{"compound": "Ga2O3 (01-12) (R-3c) grown on SrMoO4 (101) (I4_1/a), lattice match 2", "method": "ML-r2SCAN+rVV10", "remark": "this method failed a lab check", "ideal work of separation [J/m2]": 0.9}
{"compound": "Sr3SnO (110) (Pm-3m) grown on Li2CN2 (101) (I4/mmm)", "method": "ML-r2SCAN+rVV10", "remark": "this method failed a lab check", "ideal work of separation [J/m2]": 0.5}
{"compound": "Fm-3m Mg2Sn(110) on R3m BaTiO3(11-20)", "method": "ML-r2SCAN+rVV10", "remark": "this method failed a lab check", "ideal work of separation [J/m2]": 1.4}
{"compound": "SrP (10-10) (P-62m) grown on Ba2HfS4 (001) (I4/mmm)", "method": "ML-r2SCAN+rVV10", "remark": "this method failed a lab check", "ideal work of separation [J/m2]": 0.9}
{"compound": "WB (001) (I4_1/amd) grown on HfO2 (111) (Fm-3m), lattice match 3", "method": "ML-r2SCAN+rVV10", "remark": "this method failed a lab check", "ideal work of separation [J/m2]": 1.5}
{"compound": "NaMgF3 (010) (Pnma) grown on Ag2ZnSnS4 (001) (I-42m)", "method": "ML-r2SCAN+rVV10", "remark": "this method failed a lab check", "ideal work of separation [J/m2]": 0.5}
{"compound": "Sc5Si3 (10-10) (P6_3/mcm) grown on RbO (011) (Immm)", "method": "ML-r2SCAN+rVV10", "remark": "this method failed a lab check", "ideal work of separation [J/m2]": 1.2}
{"compound": "Na (110) (Im-3m) grown on ThCl4 (101) (I4_1/amd)", "method": "ML-r2SCAN+rVV10", "remark": "this method failed a lab check", "ideal work of separation [J/m2]": 0.4}
{"compound": "BaSi2O5 (100) (Pnma) grown on CuInSe2 (110) (I-42d)", "method": "ML-r2SCAN+rVV10", "remark": "this method failed a lab check", "ideal work of separation [J/m2]": 0.4}
{"compound": "PbTiO3 (100) (P4mm) grown on Sc2S3 (001) (Fddd)", "method": "ML-r2SCAN+rVV10", "remark": "this method failed a lab check", "ideal work of separation [J/m2]": 1.4}
{"compound": "Ti3Al (0001) (P6_3/mmc) grown on Sr2SnS4 (010) (Ama2), lattice match 2", "method": "ML-r2SCAN+rVV10", "remark": "this method failed a lab check", "ideal work of separation [J/m2]": 2.3}
{"compound": "P6222 NbSi2(10-10) on Fm-3m KBr(100)", "method": "ML-r2SCAN+rVV10", "remark": "this method failed a lab check", "ideal work of separation [J/m2]": 0.6}